Approximate values from a learned model.

Compound, Space group, System, Theory, Remark, (1+/0) defect level below the bottom of the conduction band [eV]
hexagonal YZn3N3, P6_3/mmc, point defect P_N, ML-r2SCAN with HSE06 band edges, further charges may be stable, 1.7
cubic Bi3AlP4, P-43m, point defect P_Bi, ML-HSE06 hybrid DFT, further charges may be stable, 0.6
orthorhombic SrSc2S4, Pnma, point defect Co_Sc, ML-r2SCAN with HSE06 band edges, further charges may be stable, 2.0
ferroelectric orthorhombic ZrO2, -, point defect La_Zr, ML-r2SCAN with HSE06 band edges, further charges may be stable, 4.8
tetragonal ZnSiP2, I-42d, point defect Si_Zn, ML-r2SCAN with HSE06 band edges, further charges may be stable, 0.3
monoclinic LuTaO4, P2/c, point defect Co_Ta, ML-r2SCAN with HSE06 band edges, further charges may be stable, 4.9
hexagonal Si, P6_3/mmc, point defect Li_i, ML-HSE06 hybrid DFT, further charges may be stable, 0.1
triclinic Y2NdAlO6, P1, point defect Y_Nd, ML-HSE06 hybrid DFT, further charges may be stable; 4f levels left out, 5.5
rhombohedral GaAlSb2, R3m, point defect Si_Ga, ML-HSE06 hybrid DFT, further charges may be stable, 0.0
monoclinic NaPbB5O9, P2_1/c, point defect Bi_Pb, ML-r2SCAN with HSE06 band edges, further charges may be stable, 2.0
triclinic C15H19CuN3O2, P-1, point defect Vac_H, ML-DD-RSH-CAM, further charges may be stable, 3.7
triclinic Lu5GaS9, P-1, point defect Zr_Ga, ML-r2SCAN with HSE06 band edges, further charges may be stable, 0.5
cubic Cu3VTe4, P-43m, vanadium antisite on the Cu site, ML-HSE06 hybrid DFT, further charges may be stable, 0.6
orthorhombic Sc2GeO5, Cmce, point defect Vac_O, ML-HSE06 hybrid DFT, further charges may be stable, 2.8
tetragonal CuGa2AsSe2, I-4m2, point defect F_Se, ML-HSE06 hybrid DFT, further charges may be stable, 0.0
tetragonal Al2SbAs, I-42d, point defect Sb_i, ML-r2SCAN+rVV10 with HSE06 band edges, further charges may be stable, 1.1
cubic Mg3SnO, Pm-3m, point defect Al_Mg, ML-HSE06 hybrid DFT, further charges may be stable, 0.0
Ga4C3, R-3m, Be on Ga's site, ML-HSE06 hybrid DFT, further charges may be stable, 1.6
MgO, -, point defect N_O, ML-r2SCAN with HSE06 band edges, further charges may be stable, 5.4
tetragonal Cd2GeSiP4, I-4, point defect O_P, ML-r2SCAN with HSE06 band edges, further charges may be stable, 1.1
hexagonal Cu2CdGeSeS3, P6_3, point defect Au_Cu, ML-r2SCAN with HSE06 band edges, further charges may be stable, 1.0
BiScN2, Pmc21, interstitial Cu, ML-HSE06 hybrid DFT, further charges may be stable, 0.0
orthorhombic CdZn4Te4S, Imm2, point defect In_Cd, ML-HSE06 hybrid DFT, further charges may be stable, 0.3
monoclinic C2H8NO5P, P2_1/c, point defect Vac_H, ML-r2SCAN with HSE06 band edges, further charges may be stable, 5.6